formula, symmetry, method, root mean square (RMS) electron velocity on the Fermi surface [×10⁵ m/s]
Sr7AlAg4, Cm, ML-DFT (r2SCAN), 2.97